Estimates for ideal, clean interfaces

Crystal & Method & Remark & W_sep [J/m^2] \\
\hline
P63/mmc MoSe2(0001) on Fm-3m SrF2(110) & ML-r2SCAN+rVV10 & - & 0.31 \\
P-6m2 NbN(10-12) on P-62m TaN(11-20) & ML-r2SCAN+rVV10 & - & 3.96 \\
YCu5(0001)/ScAlN2(010) [wurtzite (10-10)] stack & ML-r2SCAN+rVV10 & this method failed a lab check: work of separation & 2.15 \\
Fm-3m Rh(111) on R-3m Sb2Te3(0001) & ML-r2SCAN+rVV10 & this method failed a lab check: work of separation & 1.9 \\
CuScO2(11-20)/BaWO4(001) stack & ML-r2SCAN+rVV10 & - & 0.98 \\
P-4m2 AlGaAs2(100) [zincblende (110)] on Fm-3m Rb2O(111) & ML-r2SCAN+rVV10 & - & 0.41 \\
Cr2AlC(0001)/InGaZnO4(11-20) stack & ML-r2SCAN+rVV10 & this method failed a lab check: work of separation & 2.9 \\
Ca(001) bonded to Ta2O5(110) (B-type pentoxide type) & ML-r2SCAN+rVV10 & this method failed a lab check: a work of adhesion's change between two substrates & 1.84 \\
Zn(0001)/DyH2(110) stack & ML-r2SCAN+rVV10 & - & 1.39 \\
Fm-3m Ir(100) on R-3m CuRhO2(01-12) & ML-r2SCAN+rVV10 & this method failed a lab check: work of separation & 3.1 \\
Pt(100)/Bi2O2Se(112) stack & ML-r2SCAN+rVV10 & this method failed a lab check: work of separation & 2.03 \\
RuAl(110) bonded to Ta-terminated TaN(0001) (tungsten carbide structure) & ML-r2SCAN+rVV10 & this method has passed no lab check, and failed one on pairs that react & 5.59 \\
Im-3m K(110) on Im-3 IrSb3(110) & ML-r2SCAN+rVV10 & this method failed a lab check: work of separation & 1.22 \\
Fm-3m Ir(111) on Fm-3m Th(111) & ML-r2SCAN+rVV10 & - & 4.97 \\
Ti2O(01-11)/Ta3B2(100) stack & ML-r2SCAN+rVV10 & - & 3.72 \\
Cr3C(001)/NbB2(11-20) stack & ML-r2SCAN+rVV10 & - & 5.86 \\